Formula  Functional  Remark  Young's modulus [GPa]
a-Zr53La47 (at.%)  ML-r2SCAN  a learned potential made the glass; the modulus is about 15% above a fully relaxed glass's  36.2